Task: estimate the ML-r2SCAN+rVV10 result for a Cd2 Se1 Te1(320) slab [Pna2_1, #33].
Answer: ionization potential (IP) 5.76 eV

Q: What does ML-r2SCAN+rVV10 give for F7 O1 P1 [P-1, #2]?
A: The CBM effective mass is 14.9 mₑ.

Task: estimate the ML-DFT-r2SCAN result for F5 Mn1 O4 Sb2 Ti2 [R-3m, #166].
Answer: enthalpy of formation -2.67 eV per atom

Q: What does ML-r2SCAN+rVV10 with HSE06 band edges give for cubic GaAs(100) contacted by cubic Laves phase MgCu2(111) (remark: this method failed a lab check)?
A: The φ_Bn is 0.85 eV.

Q: What does ML-DFT-r2SCAN give for an Al1 In1 N2(010) slab [Pmc2_1, #26] (from the bulk band edges)?
A: The ionization potential (IP) is 5.46 eV.

Task: estimate the ML-r2SCAN with HSE06 band edges result for Ga_i in Ga1 O8 Ta1 Ti2 [P2_1/m, #11] (in the growth that favours it most) (remark: further charges may be stable).
Answer: E_form (E_F at midgap) -1.98 eV

Q: What does ML-DFT-PBEsol give for a Be2 Co1(150) slab [Cmcm, #63]?
A: The surface formation energy is 2.90 J/m².

Q: What does ML-r2SCAN+rVV10 give for monolayer MoTe2 on AuIn2(111)?
A: The W_ad (unrelaxed) is 0.46 J/m².

Q: What does ML-DFT-r2SCAN give for H1 In2 Nb3 S6 [P-3c1, #165]?
A: The electron-phonon resistivity at 300 K is 91 micro-ohm cm.

Q: What does ML-DFT-r2SCAN give for Ba2 Cu2 Dy2 O10 Pt1 Sr1 [C2/m, #12] (at 300 K)?
A: The isotopically pure lattice thermal conductivity is 3.6 W/m-K.

Task: estimate the ML-DD-RSH-CAM with spin-orbit coupling result for Cd1 O6 Sr2 W1 [P2_1/c, #14].
Answer: predicted VBM–CBM gap 5.84 eV

Q: What does ML-DFT-r2SCAN give for amorphous 31.4La2O3–57.1SiO2–11.4Y2O3 (mol%) (remark: a learned potential made the glass)?
A: The ΔE_form is -3.46 eV per atom.